Machine-learning estimates for real and hypothetical materials:

Calculations on a film of Cu₃Au(111) on NiGe(210) with ML-r2SCAN+rVV10 (remark: this method failed a lab check) yield a work of separation of 2.4 J/m². Calculations on Ir₃PtGa₄ in No. 123 with ML-DFT-r2SCAN (remark: without LO-TO splitting) yield a top optical phonon of 243 cm⁻¹. Calculations on Tl₂GeTe₃ in No. 62 with ML-r2SCAN and r2SCAN+rVV10 yield an electronic permittivity of 14. With ML-DFT-r2SCAN, we obtain for GePdP in No. 62 a bulk modulus of 118 GPa.